The numbers that follow are not calculations or measurements: all are machine-learned estimates of what the specified method would give. Some random noise has been added.

Our ML-predicted DFT-HSE06 estimate of the association energy (positive if bound) for neutral defects for the (Pd_i–Mo_i) defect complex in rutile GeO2 is about 1.47 eV.
Modelling N$_{\mathrm{Si}}$–Cr$_{\mathrm{i}}$ in diamond cubic Si (#227) with ML-predicted DFT-HSE06, one finds that the binding energy of the complex for neutral defects (positive = bound) is 2.13 eV.
ML-predicted DFT-HSE06 pairing energy (neutral pair from neutral constituents, > 0 is attractive) for Al_Si–O_Si in Si: 1.8 eV.
Going by ML-predicted DFT-r2SCAN, the best-site segregation energy (interface minus semiconductor interior) for the YIr/Si(001) interface with one Ge atom in place of a host Si atom (remark: an idealized interface) should be about 0.6 eV.
[ML-predicted DFT-r2SCAN] The segregation energy (dopant energy at the best interface site minus that inside the semiconductor) for an interface between Zr and Si(111) containing one Co atom in an interstitial position (remark: an idealized interface) is about -2.0 eV.
The table lists the ML-predicted DFT-HSE06 binding energy (positive if they attract) (between neutral defects) for the As_C–Sc_C center in diamond (carbon) as about 4.50 eV.
Based on ML-predicted DFT-r2SCAN, the interface segregation energy for Se occupying one Si site at an interface site in the HfH₂/Si(001) stack (remark: an idealized interface) is estimated at about -2.2 eV.
Estimated work of separation (relaxed separated slabs minus the joined interface, per unit area, with the impurity on its preferred side) for a layer of Pt(111) on a substrate of rutile-type IrO₂(110) with an amount of S equivalent to 0.58 ML sandwiched between them (remark: not checked against measurements) (ML-predicted DFT-r2SCAN): about 0.62 J m-2.
Evaluating the relaxed adhesion energy (work per area to split the interface, minimized over which surface keeps the impurity) for the interface between Ir(001) and Al₂O₃(100) (β-gallia type) containing Cl impurities at 1.4e15 cm⁻² (remark: this method failed a lab check: a work of adhesion's change between two substrates) with ML-predicted r2SCAN+rVV10 gives about 0.9 J m-2.
With the ML-predicted DFT-HSE06 functional, the binding energy (positive if they attract) (between neutral defects) for an Al_La-Taᵢ pair in hexagonal La₂O₃ works out to 2.4 eV.
